# Surrogate-model predictions (not calculations)

ML-DFT (r2SCAN) run on titanium chromium phosphide (TiCr5P3) in No. 11 finished: E_form = -0.57 eV atom⁻¹